Estimates, from a fitted model

Columns: ML-estimated volume per atom V₀ [Å^3]; ML-estimated incompressibility [GPa]
Pd3Te2MoS10 22.8 22.7
LaV3.2Cr0.8O8 10.96 174
PtMgTb4 26.8 61
Cs3P2N3O9F6 16.77 15.5
Y4Cu3Ga20 (Pm-3n) 18.01 81
ZnCuVO4 11.55 114
Pr2Si2P4N4O7 13.67 85
Fe2CoTa 12.75 218
Eu2CuSi2O7 13.33 110
Co2O1.2S1.8 13.47 106
ZrHg3Te2Br6 32.1 18.4
InRh4NaO8 11.35 173
EuSc2In2O7 12.81 167
LiTaCl6 24.1 12.3
Ca7Li2O40P12Pb2 12.69 70
SnOSNCl 21.6 16.4
CsDy2Br5 33.7 19.5
Mn3Mg2Rb6H31 13.04 21.0
monoclinic MnGeC5Br3O5 (P21/c, monoclinic) 21.6 11.9
AlSiSn 21.6 67
SbPd2Cl 19.84 73
IrCrCaO6 12.63 92
Cd2GaCuS4 21.7 71
W2V3KO12 12.90 82
Cu13Ge3MoTe16 25.2 47.0
cubic SiFeF6 (Fm-3m, cubic) 12.39 68
LiCsAs2O6 15.98 32.9
ZnAs2HF13 12.55 17.8
IrMo3Ag2F18 15.19 18.8
Ta2Ba2FO6 14.71 121
InMn 18.13 64
CaH9C4OBr2 11.84 14.7